Estimated by a model fitted to DFT

Compound	Functional	Remark	Ideal work of separation [J/m2]
P63/mmc Ti2AlC(0001) on I4/mmm Rb2CaH4(001)	ML-predicted r2SCAN+rVV10	this method failed a lab check: work of separation	0.97
Mo$_2$C(101) with a Zr(0001) overlayer	ML-predicted r2SCAN+rVV10	this method has passed no lab check, and failed one on pairs that react	4.65
Ta$_2$O$_5$(110) with a Be(0001) overlayer	ML-predicted r2SCAN+rVV10	this method failed a lab check: a work of adhesion's change between two substrates	1.07
Pd$_4$Se(001) deposited on RbF(100)	ML-predicted r2SCAN+rVV10	this method failed a lab check: work of separation	0.56
PdTe$_2$(0001) deposited on TiSe$_2$(0001)	ML-predicted r2SCAN+rVV10	-	0.35
PdCu$_3$(110) deposited on CoGa$_3$(100)	ML-predicted r2SCAN+rVV10	-	3.33
ScNi$_2$(100) deposited on Ta$_3$Al$_2$C(100)	ML-predicted r2SCAN+rVV10	-	4.4
Al-terminated Ti$_2$AlC(0001) with a Zr(0001) overlayer	ML-predicted r2SCAN+rVV10	this method has passed no lab check, and failed one on pairs that react	3.38